Learned estimates of DFT results for materials that may not exist (not simulated directly).

Q: What does ML-r²SCAN give for Ce6Cr6P17 (I-43m)?
A: The transport spin polarization is -15 %.

Task: estimate the ML-r²SCAN result for hexagonal K2W3O9(SeO3) (#173).
Answer: crystal density 5.5 g cm⁻³

Q: What does ML-r²SCAN give for monoclinic LaSb3S6 (#7)?
A: The mean sound speed is 2.2 km s⁻¹.

Q: What does ML-r²SCAN give for triclinic MgPtO3 (#1)?
A: The E_coh per atom is 4.8 eV/atom.